Surrogate-model predictions for possibly hypothetical materials (not first-principles results):

ML-r2SCAN+rVV10 predicts that monolayer BiOI contacted by CoSi2(111) has an energy per unit area to separate the interface into unrelaxed slabs of 0.28 J/m2.
ML-r2SCAN+rVV10 predicts that a film of MoTe2(0001) (P6_3/mmc) on HfH2(101) (I4/mmm) (remark: this method failed a lab check) has a separation work of 0.77 J/m2.